{"compound": "monoclinic Rb3CePu2S6", "space_group": "C2/m, #12", "method": "ML-r2SCAN+rVV10", "maximum atomic magnetic moment μ_max [μB]": 4.8}
{"compound": "monoclinic Ag4Nb5Ir", "space_group": "C2/m, #12", "method": "ML-r2SCAN", "unscreened Drude ħω_p [eV]": 4.10}
{"compound": "Cs3BaMg3SbO7", "space_group": "I4cm", "method": "ML-r2SCAN shifted to the HSE06 gap", "absorption coefficient at 589 nm from direct transitions [per μm]": 0.0}
{"compound": "TlNaPu2S4", "space_group": "Cmcm", "method": "ML-r2SCAN", "maximum local spin magnetic moment μ_spin within a sphere [μB]": 4.75}
{"compound": "trigonal Hf2Ti2MnIn", "space_group": "P31m, #157", "method": "ML-r2SCAN", "bandgap calculated with spin–orbit coupling (SOC) [eV]": 0.00}
{"compound": "orthorhombic Cu4Au2Ga", "space_group": "Cmmm, #65", "method": "ML-r2SCAN", "volume per atom [Å^3/atom]": 14.5}
{"compound": "orthorhombic Ba2AlSbS5", "space_group": "Cmc2_1, #36", "method": "ML-r2SCAN", "non-SOC r2SCAN band gap [eV]": 1.99}
{"compound": "rhombohedral ScZrPt2Sb2", "space_group": "R3m, #160", "method": "ML-r2SCAN", "ρ × λ (best axis) [×10⁻¹⁶ Ω m²]": 27.3}